Machine-learning estimates for real and hypothetical materials:

ML-r2SCAN predicts that the (112) surface of CuAg2BiAu5 [I4/mmm] has a r²SCAN adsorption energy of H of 0.0 eV.